# Neural-network predictions (not calculations)

Calculations on orthorhombic YGe(111)/cubic NaBr(100) with ML-r2SCAN+rVV10 yield a shortest interatomic distance across the interface of 3.0 angstrom. With ML-r2SCAN+rVV10, we obtain for tetragonal La2Pd2O5(110)/4H SiC(10-10) an interface dipole (ID) of -2.2 eV. Calculations on Mg on Ga's site in AuGaS2 (space group Cc) (in the growth that favours it most) with ML-r2SCAN with HSE06 band edges (remark: further charges may be stable) yield an E_form at the VBM (q = -1) of 1.1 eV. Calculations on CNi4Sr (space group P6/mmm, #191) with ML-r²SCAN yield a magnitude of the spin polarization at the Fermi level of 2 %. Calculations on H13N3P14 (space group P-1, #2) with ML-HSE yield an estimated Eg^SOC of 3.1 eV. With ML-r²SCAN, we obtain for Al5La2Pt4 (space group Fmmm, #69) a minimum Drude plasma frequency over polarization directions of 2.8 eV. With ML-r2SCAN+rVV10, we obtain for ordered MgSb0.5As0.5 (space group R3m, #160) a reflectivity for light of wavelength 650 nm of 40 %. With ML-r²SCAN, we obtain for a neutral O vacancy in Nb2Sn3O6 (space group P-4m2) (O-rich) a change in net magnetic moment of 0.0 Bohr magnetons. Calculations on Ru5Ta6V (space group Cmmm, #65) with ML-r²SCAN yield a volume-normalised absorption cross-section of a small spherical particle in water over 400–700 nm of 9.0 μm²/μm³. Calculations on fcc Pt(111)/cubic PtAl(111) with ML-r2SCAN+rVV10 yield an interfacial contact potential of 1.2 eV. With ML-HSEsol, we obtain for HgMgSe4Zn2 (space group I-42m, #121) an estimated direct band gap of 2.0 eV. Calculations on Mg16Cr7As24Te (space group Pm) with ML-r²SCAN yield a ρ of 4.1 g/cm3. Calculations on CoO6TaZr (space group P42nm, #102) with ML-r2SCAN+U yield an E(VB) − E(VB−1) in the spin channel of the valence-band maximum of 0.04 eV. Calculations on YZrIrPt (space group F-43m) with ML-r²SCAN yield a reflectivity for light of wavelength 650 nm of 59 %. With ML-HSE, we obtain for H3ISr2 (space group P-3m1, #164) an estimated direct band gap of 3.5 eV. With ML-r2SCAN+U and HSE06, we obtain for MnO6Zr2 (space group C2/m, #12) an ε_ionic of 21. Calculations on Ag4Al5Sr2 (space group Fmmm, #69) with ML-r²SCAN yield a figure of merit ρλ along the optimal transport axis of 19 ×10⁻¹⁶ Ω m². With ML-r2SCAN+U, we obtain for MgCaF4 (space group I41md) a zone-center wavenumber νLO of the highest longitudinal mode of 588 cm-1. With ML-r2SCANh, of the electrons alone, at long wavelengths, we obtain for LaO12Y7 (space group I212121, #24) a refractive index n of 1.9. With ML-r²SCAN, we obtain for Be2CuGaS4 (space group I-42m, #121) a Debye temperature θD from the average phonon frequency of 587 K. Calculations on As4Ga4InP (space group R3m, #160) with ML-r2SCAN+rVV10 shifted to the HSE06 gap yield a zero-frequency electronic birefringence Δn(0) of 0.022. Calculations on Ag7Br14F30Ir7La (space group P63/mmc, #194) with ML-r²SCAN yield a largest intraband plasma frequency of 0.8 eV. With ML-r²SCAN, we obtain for AlLaO5Sr2 (space group Ima2, #46) an IIR of the strongest band of 919 km/mol. With ML-r²SCAN, we obtain for La3Ag2In (space group Cmmm) an unscreened free-carrier plasma energy ħω_p of 3.3 eV.